* Au7Pd8Pa2Ca3 (space group No. 62): ML-PBEsol bulk modulus 127 GPa
* Ni(001) on Fe2P-structured Pd2Si(11−21): ML-r2SCAN+rVV10 (remark: this method failed a lab check) interface separation energy 3.77 J/m²
* Hf–Mg–La–O glass (18.8 at.% Hf, 14.9 at.% Mg, 5.5 at.% La and 60.8 at.% O): ML-r2SCAN with HSE06's shift (remark: a learned potential made the glass; this method failed a lab check) estimated E_g (Tauc) 5.59 eV
* SnTe2 (space group No. 164): ML-optB86b-vdW E_form -0.10 eV per atom
* GaFeNa2O4 (space group No. 164): ML-r2SCAN+U shear modulus G 77 GPa
* NF3 (space group I-43m), F on N's site, in the growth that favours it most: ML-r2SCAN with HSE06 band edges (remark: further charges may be stable) defect formation energy E^f for a mid-gap Fermi level 1.19 eV
* SbSe glass (atomic ratio Sb:Se = 19:81): ML-r2SCAN with HSE06's shift (remark: a learned potential made the glass; this method failed a lab check) estimated E_g (Tauc) 1.24 eV
* GaScTeO6 (space group No. 149): ML-r²SCAN electronic part of the relative permittivity at the r²SCAN level 4.00
* Cr5Zr3 (space group No. 123): ML-r²SCAN unscreened plasma frequency 3.38 eV
* Zn2Te (space group No. 164): ML-r²SCAN bulk modulus 29.3 GPa
* ordered K0.5Na0.5InTeS (space group No. 166): ML-r²SCAN effective mass of electrons 0.29 m0
* MgZn2TeO6 (space group No. 2), (010) surface plane: ML-r²SCAN ionization potential 6.79 eV
* InxAl1−xP (x = 0.75)/Si1−xGex (x = 0.96875) heterojunction on InAs(001): ML-HSE06 with spin–orbit coupling (remark: this method failed a lab check) E_v(first layer) - E_v(second layer) -1.00 eV
* ordered Ba0.5Sr2.5As2 (space group No. 12): ML-r²SCAN static relative permittivity 19.9
* Rh3NiSc4 (space group No. 6): ML-r²SCAN E_form -0.84 eV per atom
* In12Cu2Ge5Rh2W2 (space group No. 164): ML-r²SCAN unscreened plasma frequency 3.31 eV